Values estimated by a neural network for real and hypothetical materials.

When ZnAl2S4 in I-4 (at 300 K) is calculated with ML-r2SCAN, the isotopically pure lattice thermal conductivity is 14 W/(m K).
When Mg3Sb2 in P31m (temperature: 300) is calculated with ML-r2SCAN+rVV10, the mean lattice thermal conductivity with one isotope of each element at 300 K by the Boltzmann equation in r2SCAN is 1.2 W/(m K).
We ran ML-r2SCAN on ordered Rb0.5Li0.5NO3 in I-42d (temp. 300 K) and found that its isotopically pure lattice thermal conductivity is 0.7 W/(m K).
When ZnHPTeO6 in P-1 (temp. 300 K) is calculated with ML-r2SCAN, the isotopically pure lattice thermal conductivity is 2.3 W/(m K).
When Mg2SnO4 in Fd-3m is calculated with ML-r2SCAN, the mean lattice thermal conductivity with one isotope of each element at 300 K by the Boltzmann equation in r2SCAN is 27 W/(m K).
We ran ML-r2SCAN+rVV10 on Fr2NaScSb2 in Ibam (temperature: 300) and found that its mean lattice thermal conductivity with one isotope of each element at 300 K by the Boltzmann equation in r2SCAN is 1.1 W/(m K).
When Mn2In3Fe4Ag3Se12 in P2221 (at 300 K) is calculated with ML-r2SCAN+rVV10, the isotopically pure lattice thermal conductivity is 1.0 W/(m K).
We ran ML-r2SCAN on PdP2O6 in Pmna (at 300 K) and found that its isotopically pure lattice thermal conductivity is 16 W/(m K).
When La6Zn4CdSi12Ir2O41 in C2/m (at 300 K) is calculated with ML-r2SCAN, the isotopically pure lattice thermal conductivity is 1.9 W/(m K).
When ordered Zn0.25Hg0.75Se in P-43m (temperature: 300) is calculated with ML-r2SCAN+rVV10, the mean lattice thermal conductivity with one isotope of each element at 300 K by the Boltzmann equation in r2SCAN is 0.5 W/(m K).
We ran ML-r2SCAN on H15C14NO3 in P3 and found that its mean lattice thermal conductivity with one isotope of each element at 300 K by the Boltzmann equation in r2SCAN is 1.4 W/(m K).
We ran ML-r2SCAN on Li2AlGe2BO6 in R3 (at 300 K) and found that its isotopically pure lattice thermal conductivity is 8 W/(m K).
When LiBe2AlSe4 in Pmn2_1 is calculated with ML-r2SCAN+rVV10, the mean lattice thermal conductivity with one isotope of each element at 300 K by the Boltzmann equation in r2SCAN is 21 W/(m K).
We ran ML-r2SCAN+rVV10 on BF3 in P2_1/c (temp. 300 K) and found that its isotopically pure lattice thermal conductivity is 1.6 W/(m K).
We ran ML-r2SCAN+rVV10 on Ga2Te5 in P4/nnc (temperature: 300) and found that its mean lattice thermal conductivity with one isotope of each element at 300 K by the Boltzmann equation in r2SCAN is 2.5 W/(m K).
When Ba2ZnPN in P2_1/m is calculated with ML-r2SCAN+rVV10, the mean lattice thermal conductivity with one isotope of each element at 300 K by the Boltzmann equation in r2SCAN is 2.8 W/(m K).